- amorphous Sb₄Se₉₆: ML-r²SCAN with HSE06's shift (remark: a learned potential made the glass; this method failed a lab check) predicted Tauc optical gap 1.39 eV
- AgCdBeBS4 [I-4], (100) surface: ML-r²SCAN+rVV10 ionization potential 6.12 eV
- rock-salt cesium iodide: ML-GW (G₀W₀@r²SCAN) predicted electronic band gap 6.54 eV
- K₃Na₂P₃Sn [No. 64]: ML-r²SCAN+rVV10 effective mass of electrons 0.30 m_e
- NiFeCrO4 [Imma], Cr migration by the interstitial mechanism, charge: 2, path: the easiest: ML-HSE06 on a learned potential's paths activation barrier for hopping 0.88 eV
- O₈SnTi₃ [No. 3], Liᵢ defect: an ML model of the study of a defect (r²SCAN, against HSE06's band edges, with one trapped carrier's self-interaction removed) (remark: further charges may be stable) defect formation energy at mid-gap under the most favorable growth conditions -0.69 eV
- amorphous SiO₂/HfO₂ interface modified by an oxide layer of 50 at.% In and 50 at.% Sn on a cation basis: ML-DFT-r2SCAN (remark: a learned potential made the glass; this method failed a lab check; the HfO2 is largely crystalline) threshold voltage shift ΔVth -0.083 V
- As₃LuMoO₁₂ (001) surface [No. 14]: ML-DFT-r2SCAN ionization potential 8.27 eV
- BaTiO₃/SrHfₓTi₁₋ₓO₃ (x = 0.25) interface on a (001) Ba₀.₅Pb₀.₅HfO₃ substrate: an ML model of a dielectric-dependent hybrid with spin–orbit coupling (remark: this method failed a lab check) valence band discontinuity ΔEv (positive if higher in the first layer) 0.21 eV
- CaCu₅Si (111) surface [No. 123]: ML-RPBE O adsorption energy (RPBE) -0.83 eV
- Ga in Ru at 500 K: ML-DFT-r2SCAN ΔG_seg (bulk → GB) -0.53 eV
- Be₆Na₃P₁₇Y₂ [No. 12], C_P defect: ML-r²SCAN with HSE06 band edges (remark: further charges may be stable) charge-state transition level (0/-1) referenced to the VBM 0.16 eV
- Si(111)–ZrH interface, with segregated Se: ML-r²SCAN with HSE06 band edges (remark: this method failed a lab check) n-type Schottky barrier height 0.34 eV
- ClNSn (010) surface [No. 29]: ML-DFT-r2SCAN surface energy γ 0.05 J/m²
- Bi₄MgTe₇ [No. 221]: ML-r²SCAN+rVV10 (remark: without LO-TO splitting) ω_max(Γ) 180 1/cm
- CLiN₅TaZr₄ [No. 123]: ML-DFT-r2SCAN shear modulus 184 GPa
- GaLa₃NaSe₈Y₃ [No. 160]: ML-DFT-r2SCAN unscreened plasma frequency 1.94 eV
- amorphous Ba39Al35B26 oxynitride with 11% N: ML-r²SCAN+rVV10 (remark: a learned potential made the glass) mass density (ρ) 4.06 g cm⁻³
- K3BAsP [Cc]: ML-r²SCAN+rVV10 effective mass of electrons 0.81 m_e
- AcCa₂Si₂ [No. 123]: ML-DFT-PBEsol incompressibility 49.4 GPa
- NbNi₄P₁₆ [No. 15]: ML-DFT-r2SCAN ΔEf -0.36 eV/atom
- 4H-SiC(0001̄)–Y interface: ML-r²SCAN with HSE06 band edges (remark: this method failed a lab check) n-type Schottky barrier height 2.21 eV
- Ag₂Pd₉Sr₃ [No. 71], neutral V_Ag defect, Ag-rich: ML-DFT-r2SCAN ΔEf 0.96 eV
- BaS(100) deposited on Cu₂O(110), fit 2: ML-r²SCAN+rVV10 with HSE06 band edges valence band discontinuity ΔEv (positive if higher in the film) -0.85 eV